Machine-learning estimates, not calculations

* zirconium dioxide (P21/c), diffusion of the As_O-v_O complex, monoclinic, triply positive: ML-DFT-HSE06 migration barrier 2.51 eV
* CuAu-I ordered InGaAs2 (P-4m2), Sc–S defect pair (Sc_Ga–S_As), chemically ordered alloy: ML-predicted DFT-HSE06 Eb (positive = bound) for EF = Ev + Eg/2 0.24 eV
* monoclinic hafnia, vanadium interstitial neighboring a Ba substitutional on Hf: ML-DFT-HSE06 (remark: shallow levels aren't counted) trap level Et − Ev (1-/2-) 4.5 eV
* gallium antimonide (F-43m), interstitial Br (Br_i) diffusion, zinc-blende, singly positive: surrogate DFT-HSE06 migration barrier 1.13 eV
* boron nitride (F-43m), Mg–C defect pair (Mg_B–C_B): estimated DFT-HSE06 Eb (positive = bound) for (C_B–Mg_B)[1+] from C_B[1+] + Mg_B[0] 0.67 eV
* aluminum oxide (C2/m), interstitial Y (Y_i) diffusion, θ-phase, triply positive: estimated DFT-r2SCAN migration barrier 1.32 eV
* 3C-silicon carbide, Be–Ge defect pair (Be_i–Ge_Si): estimated DFT-HSE06 (remark: shallow levels aren't counted) trap level Et − Ev (2+/0) 2.14 eV
* cubic diamond (carbon), Cl–vacancy pair (v_C–Cl_C): surrogate DFT-HSE06 Eb (positive = bound) for (Cl_C–v_C)[0] from Cl_C[1+] + v_C[1-] 8.61 eV
* sinoite (disilicon dinitride oxide), P–Li defect pair (P_Si–Li_Si): estimated DFT-HSE06 (remark: shallow levels aren't counted) trap level Et − Ev (1+/0) 0.69 eV
* zinc blende SiGe, Be–Lu defect pair (Be_i–Lu_Si), chemically ordered alloy: surrogate DFT-HSE06 (remark: shallow levels aren't counted) trap level Et − Ev (1+/1-) 0.76 eV
* c-indium(III) oxide, Ni–Mo defect pair (Ni_i–Mo_In): ML-estimated DFT-HSE06 (remark: shallow levels aren't counted) trap level Et − Ev (2+/1+) 2.19 eV
* HZO (Pc), Fe–As defect pair (Fe_Zr–As_Hf), chemically ordered alloy: ML-predicted DFT-HSE06 Eb (positive = bound) for (As_Hf–Fe_Zr)[1+] from As_Hf[1+] + Fe_Zr[0] 0.25 eV
* zinc blende cadmium telluride, In–Br defect pair (In_Cd–Br_Te): surrogate DFT-HSE06 (remark: shallow levels aren't counted) trap depth Ec − Et (2+/0) 0.17 eV
* anatase TiO2 (I41/amd), C on Ti's site next to interstitial H: surrogate DFT-HSE06 Eb (positive = bound) for neutral defects 0.95 eV
* boron arsenide (F-43m), interstitial Sb (Sb_i) diffusion, zinc-blende, triply positive: ML-DFT-HSE06 migration barrier 2.63 eV
* zinc blende gallium(III) arsenide, H–Cr defect pair (H_i–Cr_i): ML-DFT-HSE06 Eb (positive = bound) for (Cr_i–H_i)[0] from Cr_i[1+] + H_i[1-] 1.18 eV